compound	space group	system	theory	remark	result
As₂₇Sb₂₄S₄₉ glass	-	-	ML-r2SCAN+D3	a learned potential made the glass	predicted band gap E_g excluding band-tail states 1.71 eV
magnesium tin oxide Mg₆SnO₈	Fm3̄m, #225	neutral O vacancy, O-rich	ML-r²SCAN	-	defect formation enthalpy ΔH_f 5.26 eV
In₀.₄₃₇₅Ga₀.₅₆₂₅Sb–InP heterointerface, pseudomorphic on InP(001)	-	-	ML-HSE06+SOC	this method failed a lab check	conduction band step from In₀.₄₃₇₅Ga₀.₅₆₂₅Sb to InP -0.29 eV
38.9Al₂O₃-37.5SiO₂-23.6ZrO₂ glass (mol%)	-	-	ML-r2SCAN with HSE06's shift	a learned potential made the glass; this method failed a lab check	predicted optical gap E_opt from Tauc extrapolation 5.67 eV
La2MoAg	Fm-3m	-	ML-r²SCAN	-	ΔE_f 0.13 eV atom⁻¹
Er3Si5 on AlAs(001)	-	-	ML-r²SCAN	-	interface energy per unit area 0.15 J/m2
Y₃O₄Br	Cmcm, #63	F dopant on an O site	ML-HSE06	further charges may be stable	(+1/0) CTL above the VBM 5.38 eV
P3121 BiPO4(10-10) on P21/m HfSe3(001)	-	-	ML-r2SCAN+rVV10	this method failed a lab check	separation work 0.16 J/m2